Machine-learning estimates, not calculations

| formula | symmetry | system | theory | remark | result |
|---|---|---|---|---|---|
| Si2N2O | Cmc21 | Li on Si's site next to S on N's site | ML-estimated HSE06 | shallow levels aren't counted | acceptor level (0/−) above Ev 2.11 eV |
| rutile SnO2 | P42/mnm | Ca on Sn's site next to Ta on Sn's site | estimated HSE06 | shallow levels aren't counted | acceptor level (0/−) above Ev 0.85 eV |
| 2H-MoS2 | P63/mmc | In on Mo's site next to Nb on Mo's site | surrogate HSE06 | shallow levels aren't counted | triple acceptor level (2−/3−) above Ev 0.88 eV |
| rutile germania | P4_2/mnm | defect pair of substitutional Mg on the Ge site and substitutional Cl on the O site | ML-HSE06 | shallow levels aren't counted | donor level (+/0) above Ev 0.68 eV |
| theta-aluminum oxide | - | defect pair of substitutional Si on the Al site and substitutional Ge on the Al site | estimated HSE06 | shallow levels aren't counted | transition level (2+/0) above Ev 4.57 eV |
| wurtzite ZnO | P63mc | interstitial Be next to interstitial Cu | ML-HSE06 | shallow levels aren't counted | transition level (3+/+) above Ev 2.28 eV |
| hexagonal La2O3 | P-3m1 | P on La's site next to P on La's site | estimated HSE06 | shallow levels aren't counted | transition level (4−/6−) above Ev 5.26 eV |
| gallium phosphide | - | defect pair of substitutional O on the P site and substitutional Br on the P site | ML-HSE06 | shallow levels aren't counted | transition level (3+/+) above Ev 0.53 eV |